{"compound": "tetragonal Ta3B2 (110) grown on hexagonal WC (11-20), lattice match 3", "method": "ML-r²SCAN+rVV10", "remark": "this method failed a lab check", "work of separation [J/m²]": 5.66}
{"compound": "Al1 Be1 N4 P1 Zn1", "space_group": "P21/c, monoclinic", "system": "C_P defect", "method": "ML-r²SCAN with HSE06 band edges", "remark": "further charges may be stable", "transition level above valence band (0/-1) [eV]": 1.41}